Output of a DFT surrogate for materials that may not exist (not calculations)

Compound & Theory & Remark & Formation energy per atom (E_form) [eV/atom] \\
\hline
a-Hf0.54W0.46O2.46 & ML-r²SCAN+rVV10 & a learned potential made the glass & -2.93 \\
amorphous Zr54B22Hf20Sc4 oxide & ML-r²SCAN+rVV10 & a learned potential made the glass & -3.47 \\